At the ML model of a learned potential level, Ge0.45S0.43Si0.12 glass shows a ρ of 3.20 g/cm³. At the ML model of a learned potential level, amorphous Si44Zr40Ta16 oxynitride with 28% N shows a ρ of 4.67 g/cm³. At the ML model of a learned potential level, silicon aluminum titanium oxynitride glass (Al/(Si+Al+Ti) = 0.11, Ti/(Si+Al+Ti) = 0.11, N/(N+O) = 0.23) shows a ρ of 2.57 g/cm³. According to an ML model of a learned potential, amorphous Si66Sc27Ta7 oxynitride with 31% N has a ρ of 3.34 g/cm³. According to an ML model of a learned potential, amorphous S71La29 oxynitride with 9% N has a ρ of 3.85 g/cm³. At the ML model of a learned potential level, amorphous Ge19Sb4Te60Ga17 shows a ρ of 5.32 g/cm³. According to an ML model of a learned potential, S0.37Se0.28Ge0.26Ga0.09 glass has a ρ of 3.48 g/cm³. At the ML model of a learned potential level, Al0.4Si0.34Y0.26O1.67 glass shows a ρ of 3.33 g/cm³. According to an ML model of a learned potential, Se0.77Si0.23 glass has a ρ of 3.35 g/cm³. At the ML model of a learned potential level, strontium silicon oxynitride glass (Si/(Sr+Si) = 0.43, N/(N+O) = 0.08) shows a ρ of 3.79 g/cm³. At the ML model of a learned potential level, As0.55Sb0.32Se0.13 glass shows a ρ of 5.33 g/cm³. At the ML model of a learned potential level, amorphous Si70Mg23Y7 oxynitride with 40% N shows a ρ of 2.95 g/cm³. At the ML model of a learned potential level, amorphous S93Sr7 oxide shows a ρ of 3.02 g/cm³. At the ML model of a learned potential level, amorphous Al52Si34Y14 oxide shows a ρ of 3.00 g/cm³. According to an ML model of a learned potential, Ta0.71Ga0.29O2.21 glass has a ρ of 5.93 g/cm³. According to an ML model of a learned potential, Se0.64Ge0.32Si0.04 glass has a ρ of 4.02 g/cm³.